Ge<sub>3</sub>IrO<sub>8</sub> (Cmmm) / ML-DFT (r2SCAN) / estimated band gap 0.28 eV
Ba4HfRu3O12 (R-3m) / ML-DFT-PBEsol / estimated band gap 0.00 eV
Ti<sub>6</sub>In<sub>2</sub>GaAs<sub>3</sub>P<sub>6</sub> (R3) / ML-DFT (r2SCAN) / estimated band gap 0.00 eV
FrRh<sub>2</sub>As<sub>2</sub> (R3m) / ML-rev-vdW-DF2 / estimated band gap 0.00 eV